Surrogate-model predictions

| Crystal | Method | Remark | Work of separation W_sep [J/m^2] |
|---|---|---|---|
| Ba₃As₂O₈(0001) on a BaBr₂(001) substrate | surrogate r²SCAN+rVV10 | - | 0.4 |
| Ca(111) on a TiIr₃(100) substrate | surrogate r²SCAN+rVV10 | - | 3.1 |
| IrSi(011) on a FeP₂(001) substrate | surrogate r²SCAN+rVV10 | this method failed a lab check: work of separation | 2.9 |
| R-3m PtCoO2(0001) on C2/m Ga2O3(100) | surrogate r²SCAN+rVV10 | this method failed a lab check: work of separation | 2.6 |
| CaZn₂As₂(101̄1) on an YCuS₂(100) substrate | surrogate r²SCAN+rVV10 | - | 0.6 |
| MgMoN₂(0001) on a RbO(011) substrate | surrogate r²SCAN+rVV10 | - | 0.8 |
| WN(0001) on a ZrTe(112̄0) substrate | surrogate r²SCAN+rVV10 | - | 3.1 |
| BaZrO₃(100) on a PtGeSe(010) substrate | surrogate r²SCAN+rVV10 | - | 0.7 |
| Nb(100) on a CuAlSe₂(110) substrate | surrogate r²SCAN+rVV10 | this method failed a lab check: work of separation | 2.7 |
| Fm-3m ZrO2(111) on F-43m BP(111)A | surrogate r²SCAN+rVV10 | - | 1.6 |
| P63/mmc Hf3Al3C5(0001) on P63/mmc V2AlC(10-10) | surrogate r²SCAN+rVV10 | - | 1.8 |
| CoSi(110) on a PtCoO₂(011̄2) substrate | surrogate r²SCAN+rVV10 | - | 2.5 |